# Predictions of a model fitted to DFT for materials that may not exist

crystal & theory & unrelaxed work of separation [J/m²] \\
\hline
TiTe$_{2}$ contact to 1L-HfSe$_{2}$ & ML-r2SCAN+rVV10 & 0.3 \\
Ta (110) contact to 1L-PdS$_{2}$ & ML-r2SCAN+rVV10 & 6.4 \\
Cd (0001) contact to 1L-MoS$_{2}$ & ML-r2SCAN+rVV10 & 0.5 \\
monolayer GeS on Y(10-10) & ML-r2SCAN+rVV10 & 5.1 \\
NbS$_{2}$ contact to 1L-α-In$_{2}$Se$_{3}$ (tetrahedral In down) & ML-r2SCAN+rVV10 & 0.3 \\
MoSi$_{2}$ (110) contact to 1L-ZrSe$_{2}$ & ML-r2SCAN+rVV10 & 0.9 \\
monolayer PtTe2 on PtTe & ML-r2SCAN+rVV10 & 0.4 \\
Tl (0001) contact to 1L-MoSe$_{2}$ & ML-r2SCAN+rVV10 & 0.5 \\
monolayer α-In2Se3 (octahedral In down) on Y(10-10) & ML-r2SCAN+rVV10 & 6.3 \\
Sc (0001) contact to 1L-PdSe$_{2}$ & ML-r2SCAN+rVV10 & 6.1 \\
As (01$\bar{1}$2) contact to 1L-SnS & ML-r2SCAN+rVV10 & 0.4 \\
monolayer phosphorene on Cr(110) & ML-r2SCAN+rVV10 & 5.0 \\
monolayer MoS2 on HfN(100) & ML-r2SCAN+rVV10 & 1.5 \\
monolayer GaTe on HfN(100) & ML-r2SCAN+rVV10 & 1.2 \\
monolayer WSe2 on W(111) & ML-r2SCAN+rVV10 & 1.3 \\
Sb (01$\bar{1}$2) contact to 1L-phosphorene & ML-r2SCAN+rVV10 & 0.4 \\
Pb (111) contact to 1L-MoSe$_{2}$ & ML-r2SCAN+rVV10 & 0.4 \\
monolayer PbI2 on W(110) & ML-r2SCAN+rVV10 & 2.0 \\
CuZn (110) contact to 1L-ZrSe$_{3}$ & ML-r2SCAN+rVV10 & 1.1 \\
Bi (01$\bar{1}$2) contact to 1L-ZrNCl & ML-r2SCAN+rVV10 & 0.3 \\
monolayer BiOCl on V(110) & ML-r2SCAN+rVV10 & 2.6 \\
monolayer TiS3 on RuAl(110) & ML-r2SCAN+rVV10 & 3.2 \\
TaC (100) contact to 1L-WSi$_{2}$N$_{4}$ & ML-r2SCAN+rVV10 & 0.4 \\
Td-MoTe$_{2}$ contact to 1L-MoSi$_{2}$N$_{4}$ & ML-r2SCAN+rVV10 & 0.3 \\